Values estimated by a neural network for known or invented materials.

With ML-HSE06+SOC, we obtain for the interface of AlAs1−xPx (x = 0.125) with GaAs, coherently strained to (001)-oriented In0.125Ga0.875As (remark: this method failed a lab check) a CBM of GaAs relative to AlAs0.875P0.125 of -0.10 eV.

Calculations on the interface of In0.3125Al0.6875As0.75Sb0.25 with In0.1875Ga0.8125As0.5Sb0.5, coherently strained to (001)-oriented InP with ML-HSE06+SOC (remark: this method failed a lab check) yield a CBM of In0.1875Ga0.8125As0.5Sb0.5 relative to In0.3125Al0.6875As0.75Sb0.25 of -0.42 eV.